ML-r²SCAN gives HfBiAuIn (space group P3m1) a reflectance (633 nm) of 55.3 %.
ML-r²SCAN predicts that the rhodium gold silicide RhAu3Si2 (space group Pmc2_1, orthorhombic) has a reflectance (633 nm) of 56.0 %.
ML-r²SCAN gives HfPt9Ga2 intermetallic (space group P4/mmm, tetragonal) a reflectance (633 nm) of 57.4 %.
ML-r²SCAN gives La2RhCu (space group P21/m) a reflectance (633 nm) of 52.5 %.
ML-r²SCAN gives Sc3Al7Ga3Co3Cu (space group Pc) a reflectance (633 nm) of 51.9 %.
ML-r²SCAN predicts that Cu3TeSeO3 (space group I4/mmm) has a reflectance (633 nm) of 35.7 %.
ML-r²SCAN predicts that Sr2Zn4GeIn3 (space group P-4m2) has a reflectance (633 nm) of 55.9 %.
ML-r²SCAN predicts that Pd7Zn5 (space group C2/m) has a reflectance (633 nm) of 62.6 %.
ML-r²SCAN predicts that Au1 Co2 La2 Rh2 Si1 (space group Cmmm, orthorhombic) has a reflectance (633 nm) of 54.4 %.
ML-r²SCAN gives Pd4Ag3Mg2 (space group C2/m) a reflectance (633 nm) of 61.8 %.
ML-r²SCAN gives Ge1 Rh4 Sc2 Te1 (space group P4/mmm, tetragonal) a reflectance (633 nm) of 49.9 %.
ML-r²SCAN gives the chromium vanadium carbide Cr2VC3 (space group P-3m1, trigonal) a reflectance (633 nm) of 54.9 %.
ML-r²SCAN predicts that Nb12ZrSn3 intermetallic (space group Pmmm, orthorhombic) has a reflectance (633 nm) of 59.4 %.
ML-r²SCAN gives Ru2Zn3 intermetallic (space group P-4c2, tetragonal) a reflectance (633 nm) of 60.4 %.
ML-r²SCAN predicts that Y6GaAl5 (space group Cmmm) has a reflectance (633 nm) of 62.0 %.
ML-r2SCAN+rVV10 gives the ruthenium phosphide Ru3P4 (space group P-1, triclinic) a reflectance (633 nm) of 45.6 %.